Within ML-r2SCAN+rVV10, Co3CuTe12Pt2 (P-31m) is found to have a states at Fermi level with spin-orbit coupling of 0.370 per eV per atom. Within ML-r2SCAN+rVV10 shifted to the HSE06 gap, C22H26Cl2N2O2 (P-1) is found to have an onset of direct absorption at 10 per μm of 3.90 eV.